ML estimates for real and hypothetical materials (not simulated directly).

ML-r²SCAN run on TiFe–AlGaN2(000-1) interface finished: interfacial energy = 0.85 J m⁻²
ML-LDA run on orthorhombic Li5AgBW4 (Pmmn) finished: bulk modulus B0 = 94 GPa
ML-r2SCAN+rVV10 run on amorphous Si48Ba25Al22B5 oxynitride with 57% N (remark: a learned potential made the glass) finished: material density = 3.71 g/cc
ML-r²SCAN run on amorphous NiWB alloy (atomic ratio Ni:W:B = 40:26:34) (remark: a learned potential made the glass) finished: material density = 12.03 g/cc
ML-r2SCAN+rVV10 run on monoclinic Mg3NiSb (P2) finished: bulk modulus B0 = 59 GPa
ML-r²SCAN run on trigonal BaPaNbO6 (P312) (remark: without LO-TO splitting) finished: ω_max(Γ) = 707 cm^-1
ML-r²SCAN run on PdTi12Sn3O32 (C2), (100) surface finished: γ_surf = 1.16 J m⁻²
ML-r2SCAN+rVV10 with HSE06 band edges run on rhombohedral Sr2NI(0001) covered by tetragonal CdSiAs2(101), coincidence cell 2 finished: VBM of CdSiAs2 relative to Sr2NI = 1.10 eV
ML-r²SCAN run on amorphous Ge53Se47 (remark: a learned potential made the glass) finished: DC dielectric constant = 21.3
ML-HSE06 with spin–orbit coupling run on Sn0.125Ge0.875/Si0.59375Ge0.28125Sn0.125 heterojunction on Ge(001) (remark: this method failed a lab check) finished: VBM of Ge0.875Sn0.125 relative to Si0.59375Ge0.28125Sn0.125 = 0.55 eV
ML-r²SCAN run on tetragonal Nb15Ga4Co4Au3 (I4mm) finished: estimated band gap = 0.00 eV
ML-r2SCAN+rVV10 with HSE06 band edges run on Cu3Au(111) on Si2N2O(110) (sinoite structure) finished: n-type barrier height = 4.34 eV
ML-r2SCAN with HSE06 band edges run on triclinic Ca2Y9Cu3Ge3SeS22 (P-1), vacant sulfur site, Δμ at the growth limit of lowest defect ΔHf (remark: further charges may be stable) finished: energy of defect formation with the Fermi level at the gap centre = 1.76 eV
ML-r²SCAN run on monoclinic RbSb5S8 (C2/m) finished: estimated band gap = 1.51 eV
ML-r2SCAN with HSE06 band edges run on hexagonal ZnMoN2 (P63mc), interstitial nitrogen (remark: further charges may be stable) finished: transition level ε(0/-) measured from the VBM = 0.21 eV
ML-r2SCAN, quasi-harmonic to first order run on monoclinic Mg2Sc8C5N5 (P2/m) finished: r2SCAN-calculated average linear thermal expansivity at T = 300 K = 8.2 ppm/°C